Estimates, from a fitted model

Does anyone have the ML-estimated average atomic volume of Ca₃MgSb₂O₉ (P6₃/mmc) handy?
It's 12.00 Å^3. Does anyone have the ML-estimated average atomic volume of SmAsS4 handy?
It's 23.9 Å^3. Does anyone have the ML-estimated average atomic volume of Y0.99Nd0.01VO4 handy?
It's 13.34 Å^3. Does anyone have the ML-estimated average atomic volume of NiH₈N₂Cl₅ handy?
It's 13.40 Å^3. Does anyone have the ML-estimated average atomic volume of ZrCd₃Br₆O₂ handy?
It's 26.1 Å^3. Does anyone have the ML-estimated average atomic volume of Ba3NaCdP3O12 handy?
It's 15.25 Å^3. Does anyone have the ML-estimated average atomic volume of SrSe0.5S0.5 handy?
It's 28.7 Å^3. Does anyone have the ML-estimated average atomic volume of CoTa₀.₀₄Sb₀.₉₆S handy?
It's 17.56 Å^3.